Predictions of a model fitted to DFT (not calculations):

ML-r2SCAN gives Sc$_2$O$_2$Se [P6$_3$/mmc] an electronic part of the relative permittivity at the r²SCAN level of 6.5.
ML-r2SCAN gives PaSrLiF$_8$ [I$\bar{4}$] an electronic part of the relative permittivity at the r²SCAN level of 2.3.
ML-r2SCAN predicts that NdPt$_2$SbO$_6$ [P2$_1$/c] has an optical permittivity ε$_{opt}$ of 6.4.
ML-HSE06, on the structure from r2SCAN+U predicts that CrFeCuAgO$_4$ [R3m] has an optical permittivity ε$_{opt}$ of 6.3.
ML-r2SCAN gives Ti$_4$Cd$_2$O$_9$H$_2$ [C2/m] an optical permittivity ε$_{opt}$ of 5.0.
ML-HSE06 gives CsC$_2$AsH$_6$S$_2$ [C2/c] an optical permittivity ε$_{opt}$ of 3.0.
ML-r2SCANh gives LaB$_3$O$_6$ [C2] an optical permittivity ε$_{opt}$ of 2.9.
ML-r2SCAN predicts that CuTaC4N4 [P-43m] has an electronic part of the relative permittivity at the r²SCAN level of 3.8.